Q: What does ML-r2SCAN give for BiTlNi3S2 (R-3m, rhombohedral)?
A: The dip reflectivity R_dip is 42.4 %.

Task: estimate the ML-r2SCAN+rVV10 result for Al4PSe3 (I4/mmm).
Answer: dip reflectivity R_dip 13.8 %